According to ML-r2SCAN meta-GGA, amorphous Co80B13P7 (remark: a learned potential made the glass) has a formation energy of 0.0 eV/atom.
According to ML-r²SCAN and HSE06, CsScAg2Pd2F10 (P-1, triclinic) has an optical permittivity ε_opt of 2.7.
At the ML-r²SCAN with HSE06's shift level, amorphous 69.9Ta2O5-23BaO-7.1Nb2O5 (mol%) (remark: a learned potential made the glass; this method failed a lab check) shows a predicted band gap energy by the Tauc method of 4.6 eV.
At the ML-r2SCAN meta-GGA level, the (210) facet of Fe7Ni8Si8 (F-43m, cubic) shows a work function of 4.6 eV.
According to ML-r²SCAN+rVV10, Bi4Te3O3 (R-3m, rhombohedral) has a shear modulus of elasticity of 23 GPa.
According to ML-r²SCAN+U, TlCrMo2O8 (Pnma, orthorhombic) (remark: without LO-TO splitting) has a maximum zone-center phonon frequency (no LO-TO splitting) of 1000 cm-1.
At the ML-r²SCAN+rVV10 level, Cu5Te2F (I-4c2, tetragonal) shows a formation enthalpy of -0.3 eV/atom.
At the ML-r2SCAN meta-GGA level, Cu5Mo2W3O20 (P21/c) shows a formation enthalpy of -1.7 eV/atom.
According to ML-r2SCAN meta-GGA, HfO2 with a crystalline Mo3Os metal gate, with 2 O/nm² at the interface (remark: a learned potential made the glass) has an unrelaxed interfacial separation energy per unit area of 3.0 J/m2.
At the ML-r2SCAN meta-GGA level, the (131) facet of Re2B2C (Cmmm, orthorhombic) shows a surface energy σ of 3.1 J/m2.
At the ML-r2SCAN meta-GGA level, Hf(CN2)F2 (P-3m1, trigonal) shows a formation enthalpy of -2.0 eV/atom.
At the ML-RPBE level, the (311) facet of Tm13In2 (Fd-3m, cubic) shows an E_ad of N using RPBE of -3.4 eV.
According to ML-r2SCAN meta-GGA, the TiSi2/GaN(000-1) interface has an interface energy of 1.0 J/m2.
According to ML-r²SCAN with HSE06's shift, amorphous Ge33Sn28S24Te15 (remark: a learned potential made the glass; this method failed a lab check) has a predicted band gap energy by the Tauc method of 0.4 eV.
At the ML-r2SCAN meta-GGA level, gamma0-lithium magnesium orthosilicate shows a formation enthalpy of -2.8 eV/atom.
According to ML-r²SCAN+rVV10 with HSE06 band edges, monolayer ZrS3 on ZrSiTe (remark: this method failed a lab check) has an n-type SBH of 0.3 eV.